Estimates for ideal, clean interfaces

formula, functional, work of separation [J/m²]
Nb3Al2C(100) [P4_132]/LiTl(100) [Pm-3m], ML-estimated r2SCAN+rVV10, 2.14
R3c BiAlO3(11-20) on Pm-3m KMgF3(110), ML-estimated r2SCAN+rVV10, 1.84